Estimated by a model fitted to DFT

Compound	Space group	Case	Theory	Remark	Result
alpha-quartz SiO2	-	complex of substitutional C on the Si sublattice and a Te_O substitution	ML-predicted HSE06	-	charge-neutral pair binding energy 1.73 eV
rutile SnO2	-	C-on-Sn substitution in the first coordination shell of the Sb-on-Sn substitution	ML-HSE06	-	reaction energy gain for C_Sn(+1) + Sb_Sn(+1) → C_Sn–Sb_Sn(+2) 0.01 eV
2H-AlN	-	vacancy of N next to interstitial Ni	surrogate HSE06	-	binding energy (attraction positive) for v_N(-2) + Ni_i(0) → v_N–Ni_i(-2) 2.19 eV
θ-Al2O3	-	complex of Si substituting for O and an extra, interstitial Fe atom	ML-HSE06	-	E_B (neutral) 2.19 eV
monoclinic HfO2	-	Nb substituting for Hf next to a Mn interstitial	ML-estimated HSE06	shallow levels aren't counted	0/-1 level relative to the VBM 4.37 eV
β-Si3N4	-	La on Si's site next to Li on Si's site	estimated HSE06	-	neutral binding energy 2.21 eV
alpha-GaN	-	complex of Cl at an interstitial site and Al at a site normally held by Ga at nearest-neighbour separation	surrogate HSE06	shallow levels aren't counted	thermodynamic charge transition level (+1/0) from the valence band 2.37 eV
bixbyite In2O3	Ia-3	complex of Re replacing an In atom and a K interstitial	estimated HSE06	-	energy released by the reaction Re_In(+3) + K_i(+1) → Re_In–K_i(+4) -1.03 eV
MgO	Fm-3m	interstitial Mn [+3], rock-salt	ML-predicted r2SCAN	-	migration barrier 0.93 eV
4H-SiC	-	extra, interstitial Ni atom beside Bi on the Si site	estimated HSE06	-	fixed-charge binding energy (q = +2) -0.39 eV
wurtzite ZnO	P63mc	Cu on Zn's site next to I on O's site	estimated HSE06	-	equilibrium binding energy at mid-gap 0.5 eV
Si	-	Sn(i) in charge state +1, diamond-cubic	estimated r2SCAN	-	activation energy for migration 1.12 eV
Si2N2O	Cmc21	Fe_Si substitution next to a Ga atom occupying a Si site	estimated HSE06	shallow levels aren't counted	transition level above valence band (-2/-3) 5.42 eV
CdTe	-	Hf on interstitial sites [+2], zinc-blende	ML-r2SCAN	-	activation energy for migration 1.02 eV
germanium	-	nearest-neighbour configuration of the V_Ge defect and the Cd-on-Ge substitution	surrogate HSE06	shallow levels aren't counted	E(-2/-3) − E_VBM 0.7 eV
diamond (C)	-	O_i interstitial beside substitutional Mo on the C sublattice	estimated HSE06	-	pair binding energy at total charge +2 1.42 eV